Surrogate-model predictions for real and hypothetical materials.

ML-r2SCAN+U predicts that CoN2Sc (I-42d) has a bulk modulus of 154 GPa.
ML-r2SCAN meta-GGA gives Fe3Os2 (Pnma) a bulk modulus of 238 GPa.
ML-r2SCAN meta-GGA predicts that Ce2N3Zr2 (Cccm) has a bulk modulus of 138 GPa.
ML-r2SCAN meta-GGA predicts that IrO6Pb2 (Pbcn) has a bulk modulus of 108 GPa.